Rough figures, taken from calculations and perturbed at random

{"formula": "monoclinic HfO2", "case": "F at an O site next to a N interstitial", "xc": "approximate HSE06", "remark": "F_O–N_i(-2) can rearrange into a lower defect; F_O–N_i can rearrange into a lower defect; N_i(-3) can rearrange into a lower defect; the host may rearrange around N_i(-3); N_i can rearrange into a lower defect", "energy released by the reaction F_O(+1) + N_i(-3) → F_O–N_i(-2) [eV]": 1.68}
{"formula": "alpha-Al2O3", "sg": "R-3c", "case": "Mg on Al's site next to a vacancy of Al", "xc": "approximate HSE06", "remark": "Mg_Al–v_Al can rearrange into a lower defect", "transition level above valence band (-2/-3) [eV]": 1.43}
{"formula": "3C-SiC", "sg": "F-43m", "case": "substitutional B on the Si site directly beside substitutional B on the Si site", "xc": "approximate HSE06", "transition level below conduction band (-1/-2) [eV]": 1.37}